A fitted model's guesses for materials that may not exist

Within ML-r2SCAN with HSE06's shift, melt-quenched amorphous Si₀.₈₁P₀.₁Ba₀.₀₉O₁.₉₆ (remark: a learned potential made the glass; this method failed a lab check) is found to have a predicted band gap energy by the Tauc method of 7.01 eV. GaN covered by a-Al₀.₇Lu₀.₃O₁.₅ was studied in ML-r2SCAN with hybrid band edges (remark: a learned potential made the glass; this method failed a lab check), where its electron injection barrier equals 2.17 eV. Within ML-DD-RSH-CAM with spin-orbit coupling, Ca₆Cd₁₂Ge₆S₂₁Te₉Ti₂ (space group P1̄, No. 2) is found to have a predicted band-gap energy of 1.74 eV. P63/mmc Sm(0001) on Fdd2 Ba3P4(010) was studied in ML-r2SCAN+rVV10 with HSE06 band edges (remark: this method failed a lab check; 4f levels left out), where its barrier height ΦBn equals 0.17 eV. a crystalline Ta₃YN₄ gate on a-Al₂O₃ was studied in ML-r²SCAN (remark: a learned potential made the glass; this method failed a lab check), where its effective work function (EWF) equals 3.86 eV. F₁₅O₂₁Ru₄V₈(110) surface (space group P4₂/nmc, No. 137) (from the bulk band edges) was studied in ML-r²SCAN, where its IP equals 7.15 eV. Fe₄MnRh₈Sn₃ (space group P4̄m2, No. 115) was studied in ML-r²SCAN, where its predicted band-gap energy equals 0.00 eV. the CrB-type TaB (010)/GdInP₂ (001) [P4̄m2] [zincblende (100)] contact was studied in ML-r2SCAN+rVV10 with HSE06 band edges (remark: this method failed a lab check; 4f levels left out), where its barrier height ΦBn equals 0.53 eV.